Estimates, from a fitted model

IIRC the ML-estimated elastic stiffness c_11 of MgNi4Au is around 290 GPa.